According to ML-r²SCAN, non-crystalline Zr0.8Al0.1Hf0.1O1.57N0.26 (remark: a learned potential made the glass) has a low-frequency dielectric constant of 23.9. According to ML-r²SCAN, amorphous P93Mg7 oxide (remark: a learned potential made the glass) has a low-frequency dielectric constant of 5.14. At the ML-r²SCAN level, non-crystalline Al2O3–ZrO2–PbO (22.7 mol% Al2O3, 41.7 mol% ZrO2, 35.6 mol% PbO) (remark: a learned potential made the glass) shows a low-frequency dielectric constant of 17.3. At the ML-r²SCAN level, amorphous Zn47Ge26Ga21Al6 oxide (remark: a learned potential made the glass) shows a low-frequency dielectric constant of 10.9. According to ML-r²SCAN, amorphous N49Si43Zr8 oxide (remark: a learned potential made the glass) has a low-frequency dielectric constant of 6.23. At the ML-r²SCAN level, amorphous H67Si20Co8O5 at 1.978 g/cm³ (remark: a learned potential made the glass) shows a low-frequency dielectric constant of 7.21. According to ML-r²SCAN, non-crystalline In2O3–ZnO–GeO2 (72.4 mol% In2O3, 15.5 mol% ZnO, 12.1 mol% GeO2) (remark: a learned potential made the glass) has a low-frequency dielectric constant of 15.5. According to ML-r²SCAN, non-crystalline ZnO–ZrO2–TiO2 (66 mol% ZnO, 20 mol% ZrO2, 14 mol% TiO2) (remark: a learned potential made the glass) has a low-frequency dielectric constant of 18.2. According to ML-r²SCAN, amorphous Zr69B31 oxynitride with 38% N (remark: a learned potential made the glass) has a low-frequency dielectric constant of 21.5. At the ML-r²SCAN level, non-crystalline As37Sb8Se55 (at.%) (remark: a learned potential made the glass) shows a low-frequency dielectric constant of 14.0. According to ML-r²SCAN, amorphous Ta85Nb8Ca7 oxide (remark: a learned potential made the glass) has a low-frequency dielectric constant of 19.2. At the ML-r²SCAN level, non-crystalline Si0.76Al0.24O0.92N0.64 (remark: a learned potential made the glass) shows a low-frequency dielectric constant of 6.75. According to ML-r²SCAN, non-crystalline Ga19K14Te25S42 (at.%) (remark: a learned potential made the glass) has a low-frequency dielectric constant of 15.2. At the ML-r²SCAN level, non-crystalline Mn45Co5La3C47 (at.%, 2.623 g/cc) (remark: a learned potential made the glass) shows a low-frequency dielectric constant of 14.6. At the ML-r²SCAN level, amorphous Hf35Ba34Zr31 oxide (remark: a learned potential made the glass) shows a low-frequency dielectric constant of 17.1. At the ML-r²SCAN level, amorphous Ge29Sb24Se47 (remark: a learned potential made the glass) shows a low-frequency dielectric constant of 23.2.